Estimates, from a fitted model

# ML-estimated band-gap energy [eV]; ML-estimated melting temperature [K]; ML-estimated enthalpy of formation ΔH_f [eV/atom]; ML-estimated thermal conductivity [W/(m K)]
SrI4PdO12: 1.9 786 -0.76 1.31
Sn0.77Al0.23O2: 4.2 1945 -2.22 24.2
InAs0.9S0.1: 0.50 1132 -0.31 6.0
Cs2Sn0.77In0.23I5.91: 1.2 710 -1.08 0.337
LaMg1.97Zn0.03H7Pd: 1.1 1045 -0.44 3.80
Ca3Cs2Sn3O9F2: 4.3 1752 -2.62 1.93
Mg3Ag2Sn2Se8: 1.6 1128 -0.76 0.74
Rb3Ba3NaSe8: 1.8 1110 -1.51 0.65
GeSe3Sr: 2.0 1094 -1.14 0.84
KFe(WO4)2: 2.5 1332 -2.12 2.60
SnSe0.2175S0.1I0.03N0.6525: 1.2 1064 -0.14 2.97
Ga0.3In5.7Se7: 1.1 1026 -0.58 0.82
Zn0.96Hg0.04Te: 2.0 1435 -0.57 4.97
HgH5C6I2N2: 2.3 535 0.06 1.44
CdFe2O8P2: 3.2 1309 -2.13 2.10
In0.5P0.5Ga0.6As0.4: 1.4 1172 -0.39 5.3
K2Cu3I8: 1.7 612 -0.73 0.51
MoFe2O6: 1.7 1446 -1.78 6.2
AlSbSO2: 2.8 1182 -1.90 3.77
ZnC2Se0.1S1.9N2 (C2/m, monoclinic): 3.9 584 0.05 2.39
Na2Mn(AsSe3)2: 1.6 722 -0.58 0.93
TmBiO3: 2.9 1682 -2.56 1.50
Sr2CdGe2O7: 4.4 1678 -2.42 2.09
Zr0.05Sn0.95O2: 4.0 2120 -2.07 52
Ag0.04Cu0.96TlS2: 1.2 882 -0.25 1.95
YP0.05Sb0.95Pt: 0.19 1930 -1.29 2.29
Na2.55Cu0.45N: 1.1 961 -0.12 3.34
K6Zr3Co2C12N16: 4.5 865 -0.47 1.93
ZnSb0.7Se0.3: 0.72 998 -0.27 2.22
Ta0.04Nb1.96O5: 3.4 1767 -2.82 2.57
NiWSe3.2S0.8: 0.52 1076 -0.44 3.07
InCl(WO4)2: 4.0 1130 -1.87 2.33